Calculated results with some random noise added

| compound | symmetry | system | theory | remark | result |
|---|---|---|---|---|---|
| CaF2 | Fm-3m | interstitial P (P(i)) diffusion, fluorite-type, net charge +5 | approximate DFT-r2SCAN | 7 of the search's elastic bands or relaxations gave no result, which could hide a lower path; In r2SCAN a form with the displaced host atom further from the guest, or the host further rearranged, lies up to 0.1 eV below the lowest compact form; In r2SCAN the search met a form with two or more host atoms on other elements' sites, 2.6 eV under the path's top | barrier to long-range migration in three dimensions 2.52 eV |
| SnO2 | P4_2/mnm | interstitial Ru (Ru(i)) diffusion, rutile, triply positive, unpaired electrons: 1 | approximate DFT-r2SCAN | r2SCAN's barrier changed by -0.32 eV from the smaller supercell to the larger, so it may not be converged in the cell's size; If the spin changes on the way, to 3 unpaired electrons, the barrier in r2SCAN could be as low as 1.95 eV; If the spin changes on the way, to 3 unpaired electrons, the barrier in HSE06 could be as low as 2.03 eV | [1 -1 0] migration barrier 2.06 eV |